Output of a DFT surrogate (not simulated directly)

| Compound | Method | Remark | Result |
|---|---|---|---|
| amorphous Tm0.9Ca0.1O1.45 on GaN | ML-r2SCAN with hybrid band edges | a learned potential made the glass; this method failed a lab check; 4f levels left out | conduction band offset (Tm$_{0.9}$Ca$_{0.1}$O$_{1.45}$ relative to GaN) 1.39 eV |
| Lu$_{0.8}$Zr$_{0.2}$O$_{1.6}$/Si$_3$Ge | ML-r2SCAN with hybrid band edges | a learned potential made the glass; this method failed a lab check | conduction band offset (Lu$_{0.8}$Zr$_{0.2}$O$_{1.6}$ relative to Si$_3$Ge) 2.02 eV |
| LaO$_{1.29}$N$_{0.14}$/single-layer tungsten diselenide | ML-r2SCAN with hybrid band edges | a learned potential made the glass; this method failed a lab check | conduction band offset (La$_1$O$_{1.29}$N$_{0.14}$ relative to WSe$_2$) 2.63 eV |
| Tm$_{0.9}$Ga$_{0.1}$O$_{1.5}$/4H-SiC | ML-r2SCAN with hybrid band edges | a learned potential made the glass; this method failed a lab check; 4f levels left out | conduction band offset (Tm$_{0.9}$Ga$_{0.1}$O$_{1.5}$ relative to 4H-SiC) -0.05 eV |
| amorphous Y0.8Pr0.2O1.5 on 4H-SiC | ML-r2SCAN with hybrid band edges | a learned potential made the glass; this method failed a lab check; 4f levels left out | conduction band offset (Y$_{0.8}$Pr$_{0.2}$O$_{1.5}$ relative to 4H-SiC) -0.15 eV |
| amorphous Mg0.6Lu0.4O1.03N0.11 on InAs | ML-r2SCAN with hybrid band edges | a learned potential made the glass; this method failed a lab check | conduction band offset (Mg$_{0.6}$Lu$_{0.4}$O$_{1.03}$N$_{0.11}$ relative to InAs) 2.76 eV |
| Hf$_{0.8}$Ga$_{0.2}$O$_{1.9}$/gallium nitride | ML-r2SCAN with hybrid band edges | a learned potential made the glass; this method failed a lab check | conduction band offset (Hf$_{0.8}$Ga$_{0.2}$O$_{1.9}$ relative to GaN) 1.75 eV |
| Hf$_{0.7}$Pr$_{0.3}$O$_{1.85}$/4H-SiC | ML-r2SCAN with hybrid band edges | a learned potential made the glass; this method failed a lab check; 4f levels left out | conduction band offset (Hf$_{0.7}$Pr$_{0.3}$O$_{1.85}$ relative to 4H-SiC) 0.63 eV |